Machine-learning estimates, not calculations

According to surrogate r2SCAN+rVV10, Cu(001)/LaGaO3(010) (orthorhombic perovskite type) (remark: this method failed a lab check: a work of adhesion's change between two substrates) has a work of interfacial separation per unit area of 1.93 J m-2.
According to surrogate r2SCAN+rVV10, MgO(100) (Fm-3m) covered by RbTbSe2(0001) (R-3m) has an interface separation energy of 0.2 J m-2.
At the surrogate r2SCAN+rVV10 level, MgB9N(0001) (R-3m) covered by K2Pt(111) (Fm-3m) shows an interface separation energy of 1.48 J m-2.
At the surrogate r2SCAN+rVV10 level, Fm-3m LaP(100) on P63/mmc Li3As(10-11) shows an interface separation energy of 0.97 J m-2.
According to surrogate r2SCAN+rVV10, SnWO4(010) (Pnna) covered by SiO2(10-10) (P3221) has an interface separation energy of 1.8 J m-2.
According to surrogate r2SCAN+rVV10, Pd(100) (Fm-3m) covered by ThRh3(100) (Pm-3m) has an interface separation energy of 4 J m-2.
At the surrogate r2SCAN+rVV10 level, Fm-3m Rb2PtCl6(100) on I-42d ZnSnAs2(110) shows an interface separation energy of 0.2 J m-2.
At the surrogate r2SCAN+rVV10 level, Cr3C2(001) (Pnma) covered by LaMg2(100) (Fd-3m) shows an interface separation energy of 2.63 J m-2.
According to surrogate r2SCAN+rVV10, Y2Ti2O7(110) (Fd-3m) covered by SrZrO3(110) (Pm-3m) has an interface separation energy of 1.56 J m-2.
According to surrogate r2SCAN+rVV10, CdZnTe2(112) (P-4m2) [zincblende (110)] covered by TiH2(112) (I4/mmm) (remark: this method failed a lab check: work of separation) has an interface separation energy of 0.92 J m-2.
At the surrogate r2SCAN+rVV10 level, Ta(110)/Si-terminated Mo5Si3(110) (W5Si3 type) (remark: this method has passed no lab check, and failed one on pairs that react) shows a work of interfacial separation per unit area of 4.51 J m-2.
According to surrogate r2SCAN+rVV10, BiO2(100) (C2/c) covered by PdHg(101) (P4/mmm) (remark: this method failed a lab check: work of separation) has an interface separation energy of 0.81 J m-2.